Surrogate-model predictions

Task: estimate the ML-estimated HSE06 result for Lu on Hf's site next to interstitial Na in HfO2 in Pca21.
Answer: binding energy (positive if they attract) (Fermi level at mid-gap) 0.27 eV